Crystal & Space group & Theory & Ionization potential [eV] \\
\hline
B$_{2}$GeO$_{5}$(1 1 0) surface & Pnnm & ML-DFT-r2SCAN & 8.2 \\